Estimates for ideal, clean interfaces

| compound | functional | remark | work of separation [J/m²] |
|---|---|---|---|
| Ta<sub>2</sub>N(10-10) [P-31m] on LaFeO<sub>3</sub>(110) [Pnma] | ML-estimated r2SCAN+rVV10 | this method failed a lab check: work of separation | 2.6 |
| Co<sub>2</sub>MnSi(110) [Fm-3m] on Y<sub>3</sub>Ge<sub>5</sub>(011) [Fdd2] | ML-estimated r2SCAN+rVV10 | - | 2.64 |
| LuIr<sub>2</sub>(110) [Fd-3m] on TmIn<sub>3</sub>(110) [Pm-3m] | ML-estimated r2SCAN+rVV10 | - | 3.43 |
| ZrO<sub>2</sub>(110) [Fm-3m] on LiAlSi(110) [F-43m] | ML-estimated r2SCAN+rVV10 | - | 1.41 |
| Ru(10-10) [P6<sub>3</sub>/mmc] on CoSn<sub>2</sub>(110) [I4/mcm] | ML-estimated r2SCAN+rVV10 | - | 3.89 |
| PtIn<sub>2</sub>(111) [Fm-3m] on SrSn(010) [Cmcm] | ML-estimated r2SCAN+rVV10 | - | 1.02 |
| R-3m Bi(01-12) on Fm-3m Cu(111) | ML-estimated r2SCAN+rVV10 | - | 1.79 |
| Zn<sub>2</sub>SnO<sub>4</sub>(001) [Imma] [spinel (100)] on Bi<sub>2</sub>GeO<sub>5</sub>(100) [Cmc2<sub>1</sub>] | ML-estimated r2SCAN+rVV10 | - | 1.51 |
| CuS(0001) [P6<sub>3</sub>/mmc] on CuCl(111)A [F-43m] | ML-estimated r2SCAN+rVV10 | this method failed a lab check: work of separation | 0.48 |
| C2/c Ta2O5(110) on C2/m AlWO4(20-1) | ML-estimated r2SCAN+rVV10 | - | 0.65 |
| IrO<sub>2</sub>(110) [P4<sub>2</sub>/mnm] on HfRu(110) [Pm-3m] | ML-estimated r2SCAN+rVV10 | - | 4.66 |
| Ti<sub>2</sub>GaN(0001) [P6<sub>3</sub>/mmc] on MoB(001) [I4<sub>1</sub>/amd] | ML-estimated r2SCAN+rVV10 | - | 5.44 |
| P6/mmm SrPd5(10-10) on Pnnm CrB4(101) | ML-estimated r2SCAN+rVV10 | - | 3.32 |
| NbPd<sub>3</sub>(101) [I4/mmm] on Cr<sub>2</sub>AlC(0001) [P6<sub>3</sub>/mmc] | ML-estimated r2SCAN+rVV10 | - | 4.78 |
| C2/m AlNbO4(110) on I41/amd TiO2(101) | ML-estimated r2SCAN+rVV10 | - | 0.95 |
| PtGe<sub>2</sub>(010) [Pnnm] on AgAlS<sub>2</sub>(103) [I-42d] | ML-estimated r2SCAN+rVV10 | this method failed a lab check: work of separation | 0.82 |
| P-4m2 AlGaAs2(112) [zincblende (110)] on R-3m KYS2(10-14) | ML-estimated r2SCAN+rVV10 | - | 0.6 |
| ZrPtGe(101) [Pnma] on ScS(100) [Fm-3m] | ML-estimated r2SCAN+rVV10 | - | 1.67 |
| SrHg(100) [Pm-3m] on Al(100) [Fm-3m] | ML-estimated r2SCAN+rVV10 | - | 1.87 |
| LiTl(110) [Pm-3m] on MoSe<sub>2</sub>(0001) [P6<sub>3</sub>/mmc] | ML-estimated r2SCAN+rVV10 | this method failed a lab check: work of separation | 0.56 |
| ZrPtGe(100) [Pnma] on HfS<sub>3</sub>(001) [P2<sub>1</sub>/m] | ML-estimated r2SCAN+rVV10 | this method failed a lab check: work of separation | 2.84 |
| AlSb(110) [F-43m] on CsAu(110) [Pm-3m] | ML-estimated r2SCAN+rVV10 | - | 0.65 |
| RbIO<sub>3</sub>(11-20) [R3m] on CrSi<sub>2</sub>(10-10) [P6<sub>2</sub>22] | ML-estimated r2SCAN+rVV10 | - | 2.89 |
| ZnO(11−20)–Pb(111) interface | ML-estimated r2SCAN+rVV10 | this method failed a lab check: a work of adhesion's change between two substrates | 0.73 |
| Dy(10-10) [P6<sub>3</sub>/mmc] on HfO<sub>2</sub>(010) [Pbca] | ML-estimated r2SCAN+rVV10 | this method failed a lab check: work of separation | 2.42 |
| TiTe<sub>2</sub>(0001) [P-3m1] on CdTe(110) [F-43m] | ML-estimated r2SCAN+rVV10 | this method failed a lab check: work of separation | 0.21 |
| Im-3m Fe(110) on P4/mbm Nb3Si2(110) | ML-estimated r2SCAN+rVV10 | - | 4.44 |
| SrWO<sub>4</sub>(001) [I4<sub>1</sub>/a] on BaSb<sub>2</sub>O<sub>6</sub>(10-11) [P-31m] | ML-estimated r2SCAN+rVV10 | - | 1 |
| Fe<sub>4</sub>N(110) [Pm-3m] on HgCdTe<sub>2</sub>(112) [P-4m2] [zincblende (110)] | ML-estimated r2SCAN+rVV10 | this method failed a lab check: work of separation | 1.72 |
| C2/m MnPS3(001) on Fm-3m BaF2(111) | ML-estimated r2SCAN+rVV10 | - | 0.28 |
| Pm-3m ErMg(110) on I41/a BaWO4(112) | ML-estimated r2SCAN+rVV10 | this method failed a lab check: work of separation | 1.39 |
| ScSb(100) [Fm-3m] on ThNi<sub>2</sub>(10-11) [P6/mmm] | ML-estimated r2SCAN+rVV10 | - | 1.8 |